Surrogate-model predictions

| formula | space group | case | theory | remark | result |
|---|---|---|---|---|---|
| monoclinic hafnium oxide | - | interstitial copper atom paired with an interstitial copper atom | surrogate hybrid DFT (HSE06) | - | binding energy E_b (energy cost of separating the pair) for Cu_i⁺¹ + Cu_i⁺¹ ⇌ (Cu_i-Cu_i)⁺² 0.14 eV |
| 4H-silicon carbide | - | germanium atom occupying a silicon lattice site paired with an interstitial chromium atom | ML-estimated hybrid DFT (HSE06) | shallow levels aren't counted | acceptor ionization energy (−1/0) 2.96 eV |
| ZrO2 | P21/c | W migration by the interstitial mechanism, monoclinic, charge +3 | ML-hybrid DFT (HSE06) | - | migration barrier 2.71 eV |
| β-gallium oxide | - | interstitial chlorine atom paired with an interstitial hydrogen atom | surrogate hybrid DFT (HSE06) | - | binding energy E_b (energy cost of separating the pair) for Fermi energy at the conduction band edge 1.05 eV |